As2NbNi9 (space group P4/mmm, No. 123) / ML-DFT-r2SCAN / solar absorptance of an opaque sample 37.9 %
Sr3Al3Ga4Pt11 (space group C2/m) / ML-DFT-r2SCAN / solar absorptance of an opaque sample 38.2 %
AlSi3Zr2 (space group Fmmm, No. 69) / ML-DFT-r2SCAN / solar absorptance of an opaque sample 43.8 %
La6SiZn (space group I4/mmm, No. 139) / ML-DFT-r2SCAN / solar absorptance of an opaque sample 33.8 %